Estimates for ideal, clean interfaces

ML-r2SCAN+rVV10 predicts that NbRuSb (110) on Zn<sub>2</sub>SnO<sub>4</sub> (010) [spinel (110)] has a work of separation of 2.87 J/m².

ML-r2SCAN+rVV10 predicts that BaAg<sub>2</sub> (011) on Zr<sub>3</sub>AlN (001) has a work of separation of 1.75 J/m².

ML-r2SCAN+rVV10 gives Ir<sub>3</sub>Si (101) on NdGaO<sub>3</sub> (110) (remark: this method failed a lab check: work of separation) a work of separation of 1.9 J/m².

ML-r2SCAN+rVV10 predicts that a film of hexagonal TaGe2(0001) on rhombohedral BaSnF6(11-20) (remark: this method failed a lab check: work of separation) has a work of separation of 0.89 J/m².

ML-r2SCAN+rVV10 gives Pd<sub>7</sub>Se<sub>4</sub> (110) on Ni (100) a work of separation of 3.09 J/m².

ML-r2SCAN+rVV10 gives TiSi<sub>2</sub> (021) [Cmcm] on cubic C (110) (remark: this method failed a lab check: work of separation) a work of separation of 3.58 J/m².

ML-r2SCAN+rVV10 predicts that SrIn<sub>2</sub>P<sub>2</sub> (0001) on BaMg<sub>2</sub>Bi<sub>2</sub> (0001) has a work of separation of 1 J/m².

ML-r2SCAN+rVV10 predicts that Mg<sub>4</sub>Ta<sub>2</sub>O<sub>9</sub> (0001) on ThO<sub>2</sub> (111) has a work of separation of 0.86 J/m².

ML-r2SCAN+rVV10 gives Fm-3m Pb(111) on Fm-3m ScS(100) a work of separation of 0.7 J/m².

ML-r2SCAN+rVV10 gives HoN (100) on hexagonal CdSe (11-20) a work of separation of 0.55 J/m².

ML-r2SCAN+rVV10 gives Sb (0001) on LuPd (110) a work of separation of 1.41 J/m².

ML-r2SCAN+rVV10 predicts that I4/mcm Nb5Si3(100) on P43212 ZnP2(001) (remark: this method failed a lab check: work of separation) has a work of separation of 2.32 J/m².